Estimated by a model fitted to DFT

surrogate r2SCAN+rVV10 predicts that I4/m Nb5Se4(100) deposited on P-62m SrAs(10-10) (remark: this method failed a lab check: work of separation) has a work of separation of 0.82 J/m².
surrogate r2SCAN+rVV10 gives Ir(001) on top of Ta-terminated tungsten carbide-type TaN(0001) (remark: this method has passed no lab check, and failed one on pairs that react) a work of separation of 6.97 J/m².
surrogate r2SCAN+rVV10 predicts that P63/mmc Mg(0001) on R-3 ScCl3(0001) (remark: this method failed a lab check: work of separation) has a work of separation of 0.13 J/m².
surrogate r2SCAN+rVV10 predicts that Fm-3m NiSi2(111) deposited on Cmcm La3TaO7(110) (remark: this method failed a lab check: work of separation) has a work of separation of 1.56 J/m².
surrogate r2SCAN+rVV10 predicts that P-6m2 WN(0001) deposited on Pm-3m MgPd(111) has a work of separation of 3.87 J/m².
surrogate r2SCAN+rVV10 gives I4/mmm Ba2ZnN2(001) deposited on Fm-3m K2Te(111) a work of separation of 0.37 J/m².
surrogate r2SCAN+rVV10 predicts that P-3m1 PtSe2(0001) on R-3m KLuS2(10-14) (remark: this method failed a lab check: work of separation) has a work of separation of 0.39 J/m².
surrogate r2SCAN+rVV10 predicts that P63mc CdSe(11-20) deposited on F-43m GaSb(110) has a work of separation of 0.48 J/m².
surrogate r2SCAN+rVV10 gives Pna21 BeSiN2(100) on C2/m AlNbO4(20-1) a work of separation of 1.06 J/m².
surrogate r2SCAN+rVV10 predicts that P63/mmc Na3As(10-10) on P-3m1 Nd2O3(0001) has a work of separation of 0.5 J/m².
surrogate r2SCAN+rVV10 gives Pmmn Cu3Sn(001) deposited on Pnma PdGe(111) a work of separation of 2.09 J/m².
surrogate r2SCAN+rVV10 predicts that AgMg(110) on top of C54-type TiSi2(010) (remark: this method has passed no lab check, and failed one on pairs that react) has a work of separation of 1.99 J/m².
surrogate r2SCAN+rVV10 predicts that P42/mnm TiO2(100) deposited on P-3m1 HfSe2(0001) has a work of separation of 0.2 J/m².
surrogate r2SCAN+rVV10 gives I41/amd Mo2N(001) deposited on Pnma BaCu2Se2(100) (remark: this method failed a lab check: work of separation) a work of separation of 2.15 J/m².
surrogate r2SCAN+rVV10 gives Im-3m Li(110) deposited on Pm-3m Ti3InN(110) a work of separation of 2.14 J/m².
surrogate r2SCAN+rVV10 gives R-3m RbHoSe2(0001) deposited on Fm-3m Rb2PbCl6(111) a work of separation of 0.49 J/m².
surrogate r2SCAN+rVV10 predicts that In(101) on B-ended ReB2(0001) (rhenium diboride structure) (remark: this method has passed no lab check, and failed one on pairs that react) has a work of separation of 1.11 J/m².
surrogate r2SCAN+rVV10 predicts that Pm-3m ThRh3(110) deposited on I4/mcm BaTe2(112) (remark: this method failed a lab check: work of separation) has a work of separation of 2.41 J/m².
surrogate r2SCAN+rVV10 predicts that Fm-3m NiSi2(111) deposited on P21/c BaO2H2(001) (remark: this method failed a lab check: work of separation) has a work of separation of 1.06 J/m².
surrogate r2SCAN+rVV10 predicts that Fd-3m LuRh2(110) on Cmc21 Gd3GaO6(110) (remark: this method failed a lab check: work of separation) has a work of separation of 2.1 J/m².
surrogate r2SCAN+rVV10 gives F-43m ZnS(111)B on Pnma LaAsTe(001) a work of separation of 1.17 J/m².
surrogate r2SCAN+rVV10 gives Pm-3m CuAu3(111) deposited on Fm-3m Co2MnSi(110) a work of separation of 2.92 J/m².
surrogate r2SCAN+rVV10 predicts that Fd-3m PrPt2(110) deposited on I41/amd HfSiO4(101) (remark: this method failed a lab check: work of separation) has a work of separation of 2.12 J/m².
surrogate r2SCAN+rVV10 predicts that Fm-3m PtIn2(111) on P-6m2 WC(10-11) has a work of separation of 2.69 J/m².
surrogate r2SCAN+rVV10 gives I4/mmm Th2N2Te(101) on P213 FeSi(110) a work of separation of 1.51 J/m².
surrogate r2SCAN+rVV10 predicts that P-3m1 Ge2Sb2Te5(0001) deposited on P42/nmc HfO2(100) has a work of separation of 0.46 J/m².
surrogate r2SCAN+rVV10 predicts that Pm-3m MgAu(110) on P-4m2 CdZnTe2(001) [zincblende (100)] (remark: this method failed a lab check: work of separation) has a work of separation of 0.8 J/m².
surrogate r2SCAN+rVV10 gives R-3m KLaTe2(11-20) deposited on Fm-3m PbSe(111) a work of separation of 0.49 J/m².
surrogate r2SCAN+rVV10 predicts that P63/mmc MoTe2(0001) deposited on P4/nmm AcOCl(001) has a work of separation of 0.23 J/m².
surrogate r2SCAN+rVV10 predicts that P-62m TaN(10-11) on P4/nmm SnO(001) (remark: this method failed a lab check: work of separation) has a work of separation of 0.92 J/m².
surrogate r2SCAN+rVV10 gives Fm-3m Na2O(111) deposited on F-43m ZnS(111)A a work of separation of 1.08 J/m².
surrogate r2SCAN+rVV10 predicts that Fm-3m YSe(100) deposited on R3m MoS2(0001) (remark: this method failed a lab check: work of separation) has a work of separation of 0.9 J/m².